Calculated results with some random noise added

{"compound": "polar orthorhombic HfO2", "system": "complex of carbon in place of one oxygen atom and a carbon atom occupying an oxygen site", "method": "approximate HSE06", "remark": "a level of C_O–C_O may be missing", "+1/0 ionization level above the VBM [eV]": 3.31}